In place of calculations or measurements, all entries below give a machine-learned model's estimate of what the named method would yield. Some random noise has been added.

For the antimony-on-Si substitution at the interface of Si(100) with an overlayer of Ti (hcp) (remark: an idealized interface), the best-site segregation energy (interface minus semiconductor interior) expected from ML-predicted r²SCAN is about -1.3 eV.
For an interface between Yb₃Ge₅ (AlB2 type with ordered vacancies) and Si(111) containing interstitial titanium (remark: an idealized interface), the ML-predicted r²SCAN best-site segregation energy (interface minus semiconductor interior) is -0.75 eV.
[ML-predicted r²SCAN] The dopant segregation energy for substitutional beryllium at the interface of Al on Si(110) (remark: an idealized interface) is -1.70 eV.
Q: What is the ML-predicted r²SCAN best-site segregation energy (interface minus semiconductor interior) for an interface between PtSi and Ge(111) containing a single magnesium atom replacing Ge (remark: an idealized interface)? A: -2.23 eV.
This section concerns the RhSb/Si(100) interface with tellurium at a site normally held by Si (remark: an idealized interface), whose interfacial segregation energy (energy at the preferred interface site, taking the semiconductor interior as zero) in ML-predicted r²SCAN is -1.85 eV.
Checked the ML-predicted r²SCAN interfacial segregation energy (energy at the preferred interface site, taking the semiconductor interior as zero) for the tungsten interstitial at the junction of ZrC (rock salt) and Si(111) (remark: an idealized interface) and got -2.2 eV.
Within ML-predicted r²SCAN, the interface segregation energy (referenced to the dopant inside the semiconductor, negative if the best interface site attracts it) for the YGa₆ (relaxed from COD 1523759)/Si(111) heterointerface hosting substitutional germanium (remark: an idealized interface) comes to 0.0 eV.
Estimated energy of segregation (dopant at the optimal interface site minus dopant in the semiconductor) for the HfRu/Si(100) interface with an interstitial lithium atom (remark: an idealized interface) (ML-predicted r²SCAN): -0.7 eV.
If you need the segregation energy (final minus initial energy as the dopant leaves the semiconductor interior for the best interface site) for a substitutional zinc atom placed at the Ta₂AlC (MAX phase)-on-Si(100) interface (remark: an idealized interface), ML-predicted r²SCAN gives -2.0 eV.
